Estimates, from a fitted model

Columns: ML-estimated workfunction [eV]; ML-estimated melting point T_m [K]; ML-estimated characteristic Debye temperature [K]
TlBi0.1Sb0.9Te2 = 4.8, 840, 162
Ag2BrFeI2Te = 4.9, 734, 119
Sr0.3La0.7Zn6 = 3.9, 1195, 342
Zn0.6W1.4Zr2 = 3.9, 1827, 244
CuFNiSe = 5.2, 1159, 269
hexagonal Sm0.04Sr0.96 (P6_3/mmc, no. 194) = 2.6, 958, 142
Zn2H6C6IN9 = 5.2, 480, 221
Se0.09O0.91 = 6.2, 221, 201